Calculated results with some random noise added

1. HfO2, mobile interstitial Co with charge 0, monoclinic, unpaired electrons: 1: approximate r2SCAN hopping barrier for long-range diffusion (within the (1 0 0) plane) 1.62 eV
2. zinc-blende GaSb in F-43m, Si at a Sb site beside substitutional Ga on the Sb sublattice: approximate HSE06 binding energy of the pair in charge state -3 -0.64 eV
3. 4H-SiC, interstitial C immediately neighbouring an extra H atom between lattice sites: approximate HSE06 neutral-state association energy 3.83 eV
4. quartz-type GeO2, F on O's site next to N on O's site: approximate HSE06 (remark: F_O–N_O(+1) has rearranged away from the named sites) charge-conserving binding energy for F_O(+1) + N_O(0) → F_O–N_O(+1) 0.74 eV